Crystal & Method & Remark & Work of adhesion [J m-2] \\
\hline
BL CrTe3 & ML-r2SCAN+rVV10 & this method failed a lab check & 0.42 \\
BL CoI2 & ML-r2SCAN+rVV10 & this method failed a lab check & 0.22 \\
BL CrO2F2 & ML-r2SCAN+rVV10 & this method failed a lab check & 0.25 \\
BL ONiTe5 & ML-r2SCAN+rVV10 & this method failed a lab check & 0.41 \\
BL NaCr2O2Br6 & ML-r2SCAN+rVV10 & this method failed a lab check & 0.25 \\
BL TaPt2Se3 & ML-r2SCAN+rVV10 & this method failed a lab check & 0.38 \\
bilayer Na2Hf(OH)6 & ML-r2SCAN+rVV10 & this method failed a lab check & 0.46 \\
bilayer TaPd2Te3 & ML-r2SCAN+rVV10 & this method failed a lab check & 0.37 \\